Estimates, from a fitted model

Example 2.3. Cs2Ba3Te4 has an ML-estimated bandgap of 3.16 eV.
Sm3InO6; ML-estimated thermal conductivity; 3.3 W/(m K)
OK so CrSbCl8 has an ML-estimated compression modulus of 12.2 GPa.
ML-estimated lattice contribution to the thermal conductivity of Ca5Al5Sb is 3.87 W/(m K) at RT.